Crystal, Functional, Remark, Average cation CN
amorphous Sn65In18Mg11Zr6 oxide, ML-r²SCAN+rVV10, a learned potential made the glass, 5.80
Si₀.₇₉P₀.₁Al₀.₁₁Ox glass, ML-r²SCAN+rVV10, a learned potential made the glass, 4.01
Hf₀.₅₂Ti₀.₄₄Sc₀.₀₄Ox glass, ML-r²SCAN+rVV10, a learned potential made the glass, 6.11
amorphous Si61Ca26Al13 oxynitride with 31% N, ML-r²SCAN+rVV10, a learned potential made the glass, 4.59
Al₀.₅₅Hf₀.₄₅Ox glass, ML-r²SCAN+rVV10, a learned potential made the glass, 5.44
SiTiHfOx glass (Si:Ti:Hf = 37:33:30), ML-r²SCAN+rVV10, a learned potential made the glass, 5.03
B₀.₇₂Hf₀.₁₆Si₀.₁₂Ox glass, ML-r²SCAN+rVV10, a learned potential made the glass, 3.68
Hf₀.₆₁Zr₀.₂₇In₀.₁₂Ox glass, ML-r²SCAN+rVV10, a learned potential made the glass, 6.36
P₀.₈₂Ga₀.₁₈Ox glass, ML-r²SCAN+rVV10, a learned potential made the glass, 4.14
Al₀.₄₄Si₀.₃₅B₀.₂₁Ox glass, ML-r²SCAN+rVV10, a learned potential made the glass, 3.94
Ti₀.₆₇Al₀.₃₃Ox glass, ML-r²SCAN+rVV10, a learned potential made the glass, 5.34
amorphous Zr77Sc13Si10 oxide, ML-r²SCAN+rVV10, a learned potential made the glass, 6.22
Si₀.₅₈In₀.₂₁Ga₀.₂₁Ox glass, ML-r²SCAN+rVV10, a learned potential made the glass, 4.36
yttrium zinc lanthanum oxynitride glass (Y₀.₇₁Zn₀.₁₅La₀.₁₄O₀.₇₄₂N₀.₄₅₅), ML-r²SCAN+rVV10, a learned potential made the glass, 5.30
amorphous Ge40Hf34Zr26 oxynitride with 45% N, ML-r²SCAN+rVV10, a learned potential made the glass, 5.32
silicon gallium oxynitride glass (Si₀.₈₃Ga₀.₁₇O₀.₆₅₈N₀.₈₃₈), ML-r²SCAN+rVV10, a learned potential made the glass, 4.05